{"compound": "Ba3PO2N2H", "space_group": "C2/c", "method": "ML-r2SCAN meta-GGA", "predicted band gap [eV]": 3.00}
{"compound": "monoclinic Al5VSc6", "space_group": "P2/m, no. 10", "method": "ML-r2SCAN meta-GGA", "predicted band gap [eV]": 0.00}
{"compound": "triclinic SnGaAg2Te6", "space_group": "P-1, no. 2", "method": "ML-r2SCAN+rVV10", "predicted band gap [eV]": 0.00}
{"compound": "orthorhombic GaFeO", "space_group": "Amm2, no. 38", "method": "ML-r2SCAN meta-GGA", "predicted band gap [eV]": 0.00}